formula, space group, system, theory, remark, result
monoclinic SrYO2(O2), Cm, -, ML-r2SCAN, -, estimated electronic band gap 0.31 eV
SrCaAlAs2, Cmc21, -, ML-r2SCAN, without LO-TO splitting, ω_max(Γ) 336 cm⁻¹
orthorhombic Rb2HgSn, Cmcm, Sr atom occupying a Rb lattice site, ML-DD-RSH-CAM, further charges may be stable, acceptor level (0/−) above Ev 0.99 eV
monoclinic Hf4ZrPd3RhAu, C2/m, -, ML-r2SCAN, -, estimated electronic band gap 0.00 eV